Estimated by a model fitted to DFT

R-3m CdCN2(01-12) on P4/nmm WO3(001) | surrogate r2SCAN+rVV10 | W_sep 0.48 J/m^2
P63/mmc Zr(0001) on P6/mmm LaZn5(0001) | surrogate r2SCAN+rVV10 | W_sep 3.81 J/m^2
P4/mmm BaNb7O9(001) on P63/mmc MoTe2(0001) | surrogate r2SCAN+rVV10 (remark: this method failed a lab check: work of separation) | W_sep 0.67 J/m^2
cubic YB6(111) on a L12 ThRh3(100) substrate | surrogate r2SCAN+rVV10 | W_sep 3.98 J/m^2
I4/mmm K2HgO2(110) on Pbca ZnAs(001) | surrogate r2SCAN+rVV10 | W_sep 0.66 J/m^2
Fm-3m Pt(111) on Fm-3m NaH(100) | surrogate r2SCAN+rVV10 (remark: this method failed a lab check: work of separation) | W_sep 1.78 J/m^2
hexagonal HfB2(10-11) on an orthorhombic VB(010) substrate | surrogate r2SCAN+rVV10 | W_sep 5.3 J/m^2
Fm-3m Pd(110) on Fd-3m LaRu2(111) | surrogate r2SCAN+rVV10 | W_sep 3.78 J/m^2